# Values estimated by a neural network for real and hypothetical materials

[ML-hybrid DFT (HSE06)] In2Cd3S6 (P3m1, no. 156), (01-13) slab, from the bulk band edges: ionization potential = 6.05 eV
[ML-r2SCAN+rVV10 with HSE06 band edges] RuAl(100)/BaSnO3(100) stack (remark: this method failed a lab check): electron barrier = -0.22 eV
[ML-r2SCAN with hybrid band edges] YN0.27O1.09/1L WS2 heterojunction (remark: a learned potential made the glass; this method failed a lab check): electron barrier = 2.60 eV
[ML-DFT (r2SCAN)] In3Sc2Ca (P4/mmm, no. 123), (112) slab: work function = 3.58 eV
[ML-r2SCAN+rVV10] NbCuF8 (P21, no. 4): predicted band gap = 1.74 eV
[ML-DFT (r2SCAN)] In2La12AsC4N3 (P-4m2, no. 115) (remark: without LO-TO splitting): highest zone-center phonon frequency = 501 cm⁻¹
[ML-r2SCAN+rVV10] RbIn4P3S2 (P-4m2): shear modulus = 21.1 GPa
[ML-r2SCAN+rVV10] AcSbO4 (P2/c): predicted band gap = 3.10 eV